We used a machine-learned model to estimate what the named method would give for every value below; these are not calculations or measurements. Some random noise has been added.

The ML-estimated r2SCAN interface segregation energy for Ga occupying one Si site in the interfacial region of PtIn2 (relaxed from COD 9009697)/Si(111) (remark: an idealized interface) is -0.6 eV.
The ML-estimated r2SCAN value of the segregation energy per dopant atom for a substitutional Bi atom at the Si(110) face beneath a layer of Hf4CuSi4 (remark: an idealized interface) is about -1.8 eV.
What does ML-estimated r2SCAN give for the dopant segregation energy of an extra Zr atom between lattice sites at the junction of Gd5Si3 (relaxed from COD 1533596) and Ge(111) (remark: an idealized interface)? -4.1 eV.
ML-estimated r2SCAN predicts the segregation energy (minimum dopant energy over interface sites minus its energy within the semiconductor) for Ru at an interstitial site at the buried interface of LuSi (CrB type)-covered SiGe(001) (remark: an idealized interface) to be -1.6 eV.
System: a single vanadium interstitial at the interface of Rh2Sb on Si(110) (remark: an idealized interface); functional: ML-estimated r2SCAN; segregation energy (energy change on moving the dopant from inside the semiconductor to its most stable interface site): about -2.4 eV.
Applied to the Pt/Si(110) interface with one P atom in place of a host Si atom (remark: an idealized interface), ML-estimated r2SCAN gives the interfacial segregation energy (energy at the preferred interface site, taking the semiconductor interior as zero) as -1.10 eV.
The ML-estimated r2SCAN result for the interfacial dopant segregation energy of a single Mo interstitial at the interface between Mo3Si and Si(110) (remark: an idealized interface) is -2.60 eV.
Going by ML-estimated r2SCAN, the interface segregation energy for Ga occupying one Si site where Zn meets Si(111) (remark: an idealized interface) should be -0.86 eV.
The table lists the ML-estimated r2SCAN interface segregation energy (referenced to the dopant inside the semiconductor, negative if the best interface site attracts it) for a substitutional Te atom located at the Si(110)/TiPt3 boundary (remark: an idealized interface) as about -2.51 eV.
For the segregation energy of an interface between NbPt2 and Si(110) containing one Mn atom in an interstitial position (remark: an idealized interface), ML-estimated r2SCAN yields -1.2 eV.
This section concerns one Ga atom in place of a host Si atom sitting between the ZrNi3 film and the Si(001) surface (remark: an idealized interface), whose segregation energy (energy change on moving the dopant from inside the semiconductor to its most stable interface site) in ML-estimated r2SCAN is about -1.21 eV.
Here the segregation energy per atom (most stable interface position minus a position inside the semiconductor) for interstitial B at the interface of Si(110) with an overlayer of PdSi (remark: an idealized interface) is given by ML-estimated r2SCAN as -2.8 eV.
The ML-estimated r2SCAN segregation energy (energy change on moving the dopant from inside the semiconductor to its most stable interface site) for a substitutional Bi atom sitting between the GdSi film and the Ge(110) surface (remark: an idealized interface) is about -2.1 eV.
With the ML-estimated r2SCAN functional, the interfacial segregation energy for one Na atom in an interstitial position in the interfacial region of NiSi2/SiGe(110) (remark: an idealized interface) works out to about -0.4 eV.
We report the ML-estimated r2SCAN interface segregation energy (lowest-energy interface site minus semiconductor bulk site) for a single H interstitial at the interface of Mo on Si(111) (remark: an idealized interface) as about -1.8 eV.
Using ML-estimated r2SCAN, we find that the segregation energy for one N atom in place of a host Ge atom in the interfacial region of Ti/Ge(001) (remark: an idealized interface) is -4.4 eV.
What does ML-estimated r2SCAN give for the interfacial segregation energy of interstitial Cu at the interface of Sr on Si(001) (remark: an idealized interface)? -1.17 eV.
For the Fe_i defect at the boundary between Ge(001) and a film of Mg (hcp) (remark: an idealized interface), the ML-estimated r2SCAN interface segregation energy (lowest-energy interface site minus semiconductor bulk site) is -1.9 eV.
